Estimated by a model fitted to DFT

formula, functional, remark, work per unit area to separate the interface into two free surfaces [J m-2]
Pm3̄m HoHg (111)/Cmce Ga (100), ML-r²SCAN+rVV10, -, 2.19
Cmcm Hf₃AlN (010)/R3̄m CaCN₂ (011̄2), ML-r²SCAN+rVV10, this method failed a lab check: work of separation, 1.29